Estimates, from a fitted model

compound | ML-estimated Debye temperature [K]
TaIn3: 260
LaNb3Cu4Ir4O20: 390
V0.09Nb0.91: 270
B2RhCl2: 250
Er7Se2Au2: 210
K0.6Ba0.4 (Fm-3m): 95
Li2Pt3Si: 270
EuIr4Pt4: 260
Ho0.02Er0.98Ni0.96Sb: 310
Ca0.55Sr0.45Pd3P: 230
CaPPt: 290
Mg3Te3P4S10: 200
Fe0.89Ni0.11: 420
NiS1.71Se0.29: 390
Ni0.1Co0.9 (I-43m): 440
Ga1.08Fe1.92Mn: 380
Y10FeN3: 320
Al2CCr3: 460
Nb0.94Zr0.06: 260
Sr2FeCo2As2O2: 280
LaPd0.75Pt0.25Si: 250
In(MnSn)6: 290
Ho4.49RhMg0.51: 190
Tb4Ga8.3FeGe3.7: 290
Ta2S3: 310
Cr2Si: 680
ScNbP: 450
V2BrN: 360
Ca3Cr2(PdO4)3: 370
MoP2H10C2S3O: 250
PrCuGe: 300
LaNi2Ga1.94Ge0.06: 240